Neural-network predictions for materials that may not exist

amorphous SiO2/HfO2 stack with an oxide layer whose cations are 50% magnesium and 50% ytterbium by ML-r2SCAN (remark: a learned potential made the glass; this method failed a lab check; the HfO2 is largely crystalline) → threshold shift -0.306 V
PaOs3B in Pm-3m, (100) face by ML-r²SCAN+rVV10 → surface energy 3.08 J/m2
Hf3Mg2Ga9Ru2Rh6 in Cm by ML-r2SCAN → energy of formation -0.67 eV/atom
SrGa2SiO6 in P21/c by ML-r2SCAN → bulk modulus 92 GPa
CaCd3Ga4B4O16 in I-4 by ML-r2SCAN → bulk modulus 146 GPa
Rb4Ga4Ti19 in P-43n by ML-HSE06 → predicted band gap 0.00 eV
amorphous Ge16S38Se46 by ML-HSE06 (remark: a learned potential made the glass) → predicted gap without tail states 2.67 eV
CaCd7Te8 in F-43m, pair of Cd_Ca and Ca_Cd antisite defects, charge: 0 by ML-r²SCAN+rVV10 → energy to exchange two nearby atoms -0.16 eV
Ti5Au in Cmmm by ML-r²SCAN, quasi-harmonic to first order → mean linear thermal expansion at 300 K by r2SCAN 9.1 10⁻⁶/K
Y3SiBr12 in P312 by ML-HSE06+D3 → energy of formation -1.68 eV/atom
Zn2TiPt in Fm-3m, pair of Ti_Pt and Pt_Ti antisite defects, charge: 0 by ML-r2SCAN → energy to exchange two nearby atoms 1.37 eV
melt-quenched amorphous La80Mo4Si5H11 (mass density 2.464 g cm⁻³) by ML-r²SCAN+rVV10 (remark: a learned potential made the glass) → formation energy -0.01 eV/atom